Machine-learning estimates, not calculations

- zinc-blende SiGe, As at a site normally held by Ge directly beside Sn substituting for Ge, an ordered alloy: ML-estimated HSE06 binding energy, neutral complex from neutral partners 0.02 eV
- TiO2, P interstitial in the +1 charge state, anatase: ML-predicted r2SCAN rate-limiting migration barrier 1.33 eV
- monoclinic HfO2, 1NN complex of O at an interstitial site with one Lu atom in place of a host Hf atom: estimated HSE06 association energy for Lu_Hf(-1) + O_i(-2) → Lu_Hf–O_i(-3) -0.13 eV
- Ga2O3, As substituting O and migrating via a O vacancy with charge +1, β-phase: ML-estimated HSE06 rate-limiting migration barrier 2.59 eV
- 4H-SiC in P63mc, Sc_Si-Te_C complex: ML-estimated HSE06 (remark: shallow levels aren't counted) (+2/+1) level measured from the valence band maximum 0.05 eV
- α-Al2O3 in R-3c, nearest-neighbour pair of P substituting for O and Sn on the Al sublattice: estimated HSE06 (remark: shallow levels aren't counted) transition level above valence band (+2/+1) 2.2 eV
- wurtzite ZnO, Be_Zn-Cl_O complex: ML-estimated HSE06 neutral binding energy 0.41 eV
- zinc-blende GaP in F-43m, Se on P's site next to interstitial H: ML-predicted HSE06 binding energy (positive if they attract) (Fermi level at the valence band's top) -0.46 eV
- monoclinic ZrO2, substitutional In on the Zr site as a nearest neighbour of Ca at a site normally held by Zr: surrogate HSE06 binding energy with pair and constituents neutral 0.82 eV
- GaN in P63mc, Cr atom at an interstitial site carrying total charge 0, wurtzite: ML-r2SCAN migration enthalpy 1.97 eV
- C in Fd-3m, interstitial Zn in charge state +2, diamond-cubic: ML-estimated HSE06 migration barrier 1.34 eV
- germanium, vacant germanium site next to a C_i interstitial: ML-HSE06 (remark: shallow levels aren't counted) energy of the 0/-1 transition below the conduction band bottom 0.43 eV